compound; space group; case; functional; remark; result
ThFeGa; Amm2, no. 38; -; ML-r²SCAN; -; formation energy per atom -0.27 eV/atom
Cs3Zn2; C2/m, no. 12; (11-4) slab; ML-GGA-PBEsol; -; workfunction 1.94 eV
Nb0.86La0.14O2.36 glass; -; -; ML-r²SCAN; a learned potential made the glass; static dielectric constant 23.7
La2H2TeS; P-3m1, no. 164; (10-11) slab, from the bulk band edges; ML-HSE; -; ionization energy 5.26 eV